Estimated by a model fitted to DFT

Ta2N(10-10) on Fe3Al2Si4(010) by ML-predicted r2SCAN+rVV10 -> separation work 3.4 J/m2
Au(100) on Li2S(111) by ML-predicted r2SCAN+rVV10 (remark: this method failed a lab check: work of separation) -> separation work 0.7 J/m2
Ru5Si3(010) on Li(110) by ML-predicted r2SCAN+rVV10 -> separation work 2.6 J/m2
HoMg(100) on Pt2Si(100) by ML-predicted r2SCAN+rVV10 -> separation work 3.8 J/m2
K2Se(111) on AlPO4(0001) by ML-predicted r2SCAN+rVV10 -> separation work 1.4 J/m2
YB2(10-11) on Ni3N(0001) by ML-predicted r2SCAN+rVV10 -> separation work 3.8 J/m2
As2Se3(010) on BaF2(110) by ML-predicted r2SCAN+rVV10 -> separation work 0.3 J/m2
Fddd TiGe2(010) on F-43m CdS(100) by ML-predicted r2SCAN+rVV10 (remark: this method failed a lab check: work of separation) -> separation work 1.4 J/m2
Cu2HgGeS4(110) on CdP2(110) by ML-predicted r2SCAN+rVV10 -> separation work 0.6 J/m2
InGaAs2(100) [zincblende (110)] on InGaO3(11-20) by ML-predicted r2SCAN+rVV10 -> separation work 1 J/m2
MgCu2(110) on Nb(110) by ML-predicted r2SCAN+rVV10 -> separation work 3.3 J/m2
P6/mmm MgB2(10-11) on P42/mnm GeO2(101) by ML-predicted r2SCAN+rVV10 (remark: this method failed a lab check: work of separation) -> separation work 2.8 J/m2